Surrogate-model predictions

SrHg(111) [Pm-3m]/ZrO<sub>2</sub>(111) [Fm-3m] by estimated r²SCAN+rVV10 (remark: this method failed a lab check: work of separation) → work of separation 0.95 J/m²
orthorhombic perovskite-type LaGaO<sub>3</sub>(010)–Ti(0001) interface by estimated r²SCAN+rVV10 (remark: this method failed a lab check: a work of adhesion's change between two substrates) → work of separation 4.89 J/m²
P63/mmc Tm(0001) on Pm-3m HoTl(111) by estimated r²SCAN+rVV10 → work of separation 2.34 J/m²
I41/amd Sn(101) on P42/mnm ZnSb2O6(101) by estimated r²SCAN+rVV10 (remark: this method failed a lab check: work of separation) → work of separation 1.29 J/m²
SrAu<sub>2</sub>O<sub>4</sub>(110) [I4<sub>1</sub>/a]/BaBr<sub>2</sub>(101) [Pnma] by estimated r²SCAN+rVV10 → work of separation 0.94 J/m²
In(101) [I4/mmm]/Cu<sub>3</sub>Ge(100) [Pmmn] by estimated r²SCAN+rVV10 → work of separation 1.54 J/m²
Ni<sub>3</sub>S<sub>2</sub>(10-11) [R32]/CuInS<sub>2</sub>(110) [I-42d] by estimated r²SCAN+rVV10 (remark: this method failed a lab check: work of separation) → work of separation 0.69 J/m²
La(0001) [P6<sub>3</sub>/mmc]/RuAs<sub>2</sub>(101) [Pnnm] by estimated r²SCAN+rVV10 (remark: this method failed a lab check: work of separation) → work of separation 3.11 J/m²
P-6m2 ZrTe(10-11) on Fm-3m Ni(100) by estimated r²SCAN+rVV10 → work of separation 3.5 J/m²
Ti(10-10) [P6<sub>3</sub>/mmc]/ZnAs(001) [Pbca] by estimated r²SCAN+rVV10 (remark: this method failed a lab check: work of separation) → work of separation 3.06 J/m²
Ni<sub>3</sub>Se<sub>2</sub>(10-11) [R32]/Nb<sub>2</sub>Se<sub>9</sub>(001) [P-1] by estimated r²SCAN+rVV10 (remark: this method failed a lab check: work of separation) → work of separation 0.73 J/m²
Pm-3m VTc(111) on I4/mmm Hf3Te2(001) by estimated r²SCAN+rVV10 → work of separation 1.96 J/m²